These calculated values have been blurred a little, so none is exact

When a complex of an Al atom occupying a Sn lattice site and a Ga atom occupying a Sn lattice site (Al(Sn)–Ga(Sn)) in cassiterite (O2Sn) is calculated with approximate HSE06, the complex binding energy for Al(Sn)^{×} + Ga(Sn)′ ⇌ (Al(Sn)–Ga(Sn))′ (positive means attraction) is 0.34 eV.
We ran approximate HSE06 on a complex of a Si atom occupying an In lattice site and the Ga vacancy (Si(In)–V(Ga)) in CuAu-I ordered In0.5Ga0.5As (ordered alloy structure) (remark: Si_In–v_Ga can rearrange into a lower defect; v_Ga can rearrange into a lower defect) and found that its complex binding energy for Si(In)^{•} + V(Ga)′′ ⇌ (Si(In)–V(Ga))′ (positive means attraction) is 0.93 eV.
We ran approximate HSE06 on a complex of a Ca atom occupying a Zr lattice site and a N atom occupying an O lattice site (Ca(Zr)–N(O)) in monoclinic O2Zr (remark: Ca_Zr–N_O(+5) may not be converged) and found that its transition level (+5/+3) above Ev is 0.75 eV.
We ran approximate HSE06 on a complex of an Al atom occupying a Ga lattice site and a C atom occupying an O lattice site (Al(Ga)–C(O)) in monoclinic Ga2O3 (remark: Al_Ga–C_O(+4) has rearranged away from the named sites; Al_Ga–C_O(+2) has rearranged away from the named sites; the host may rearrange around Al_Ga–C_O(+2)) and found that its transition level (+4/+2) below Ec is 2.18 eV.
When Ca migration by the vacancy mechanism in La2O3 in P-3m1 (hexagonal, on La's site, paired with a vacancy of La, charge -4) is calculated with approximate HSE06 (remark: The guest and the vacancy have formal charges of one sign, so they may repel, and be kept together only by the definition), the Em in the (0 0 1) plane is 1.58 eV.
We ran approximate HSE06 on a complex of the Hf vacancy and a H interstitial defect (V(Hf)–H(i)) in zircon-type HfO4Si (remark: the host may rearrange around v_Hf–H_i(+2); the host may rearrange around v_Hf(+2)) and found that its complex binding energy for p-type limit, EF = Ev (positive means attraction) is 0.96 eV.
We ran approximate HSE06 on Ru migration by the interstitial mechanism in BN in F-43m (zinc-blende, charge +1, unpaired electrons: 1) and found that its migration barrier for 3D diffusion is 2.45 eV.
When diffusion of the Ca(Ga)-V(Ga) complex in AsGa (net charge -4) is calculated with approximate r²SCAN (remark: The guest and the vacancy have formal charges of one sign, so they may repel, and be kept together only by the definition; The r2SCAN search in 216 sites also met a path whose top is at only about 1.9 eV; The lowest form's or the saddle's largest moves, in the smaller cell and then in HSE06, add up to over 0.8 Å, so HSE06's value is less sure), the migration barrier for 3D diffusion is 1.88 eV.